Estimated by a model fitted to DFT

Compound; Space group; System; Theory; Remark; Result
3C-SiC; -; N_C + V_C complex, q = 0; ML-r2SCAN; -; diffusion barrier 3.96 eV
wurtzite GaN; P63mc; substitutional barium on the gallium sublattice next to indium at a gallium site; ML-estimated HSE06; shallow levels aren't counted; transition level above valence band (0/-1) 1.06 eV
wurtzite AlN; -; Hf_Al-Nb_Al complex; estimated HSE06; shallow levels aren't counted; E(-1/-2) − E_VBM 5.49 eV
rock-salt MgO; -; complex of Li replacing a Mg atom and interstitial O; surrogate HSE06; shallow levels aren't counted; 0/-1 ionization level above the VBM 1.43 eV